ML estimates for real and hypothetical materials.

* orthorhombic RbErTa<sub>2</sub>Ga<sub>4</sub>W<sub>2</sub>O<sub>18</sub> (Pnma): ML-DFT-r2SCAN high-frequency dielectric constant ε<sub>∞</sub> 4.31
* orthorhombic TeIr (Pmma), neutral Va<sub>Ir</sub>, iridium-rich environment: ML-DFT-r2SCAN E<sub>form</sub> -0.01 eV